Estimates, from a fitted model

# ML-estimated band gap energy [eV]; ML-estimated volume per atom [Å³ per atom]
strontium calcium indium phosphide Sr2.25Ca0.75In2P4: 1.34 25.5
BaAu(ClO3)5: 3.13 16.20
Ag1.2Cu1.8PTe4: 0.66 26.5
As3Au0.06Rh0.94: 0.58 18.82
CsTe1.94P0.06O6: 1.57 15.76
LaSe0.18S1.82: 2.32 23.7
intermetallic Rb3Bi0.85Ga0.15: 0.56 49.8
BaLi2SiGeSe5: 2.36 24.8
AgCdAsS2.82Se0.18: 2.07 22.2
Mn(HgTe2)2: 0.69 31.5
AgHg2YS0.32Te3.68 [I-42m, #121]: 0.66 29.8
Li3BaMnN3 [R-3]: 1.05 12.65
Mo1.88As2Ru0.12O11 [Pnma, #62]: 2.46 13.37
Sr4K0.9Na0.1Al2B8Br3O18: 5.76 13.48
KInTe3O8 [P-1, #2]: 3.94 16.73
SrLiPS4: 3.80 22.8
aluminum indium antimonide Al0.1In0.9Sb: 0.40 33.6
Li3Nb3W2O15: 3.52 11.10
ScSbCo2O6: 2.42 10.93
neodymium bismuth vanadium oxide Nd0.4Bi0.6VO4: 2.59 14.11
Cd4Mo6Cl6S13: 1.64 21.2
aluminum gallium nitride Al0.8Ga0.2N: 5.32 10.63
K2SnBrF9: 4.72 16.55
cesium lanthanum zinc selenide CsLaZnSe3: 2.82 32.0